Output of a DFT surrogate for materials that may not exist:

## W alloyed with Mn (T = 600 K)
ML-r2SCAN meta-GGA results
free energy of segregation to grain boundaries: -0.7 eV